Properties predicted by machine learning for possibly hypothetical materials (not simulated directly):

ML-r2SCAN+rVV10 run on gold (001) on top of yttrium orthosilicate (001) (X2 oxyorthosilicate structure) (remark: this method failed a lab check) finished: W_sep = 0.83 J m-2